| compound | symmetry | method | bulk modulus B0 [GPa] |
|---|---|---|---|
| hexagonal Ca3NiGa3Sn2 | No. 189 | ML-r2SCAN | 57 |
| rhombohedral Bi6IrO12 | No. 148 | ML-r2SCAN | 75 |
| trigonal ZrVTe4 | No. 164 | ML-r²SCAN+D4 | 27.1 |
| trigonal Mg5InBi4 | No. 164 | ML-r²SCAN+rVV10 | 41.1 |